Hf10Ag3As5C3 (space group P4/nmm); ML-DFT-r2SCAN; mean linear thermal expansion at 300 K: 9.0 ppm/K
La6Fe21GeB12 (space group Fmmm), neutral missing lanthanum atom, lanthanum chemical potential at its upper limit; ML-DFT-r2SCAN; formation energy: 2.79 eV
BaSi on a ZrO2 substrate; ML-DFT-r2SCAN (remark: a learned potential made the glass); unrelaxed work of separation: 2.21 J/m²
Ru2AsSe3 (space group Pm); ML-DFT-r2SCAN; shear modulus: 88 GPa